A fitted model's guesses for real and hypothetical materials.

Q: What does ML-r²SCAN give for Zr4Bi5 intermetallic (space group C2/m, monoclinic)?
A: The shear modulus of elasticity is 37.3 GPa.

Q: What does ML-r²SCAN give for La2Zr6O15 (space group P21)?
A: The shear modulus of elasticity is 73 GPa.

Task: estimate the ML-r²SCAN result for BaSr2Al6 intermetallic (space group R3, rhombohedral).
Answer: shear modulus of elasticity 28.1 GPa

Q: What does ML-r²SCAN+rVV10 give for RbK2InAs2 (space group Ibam)?
A: The shear modulus of elasticity is 10.3 GPa.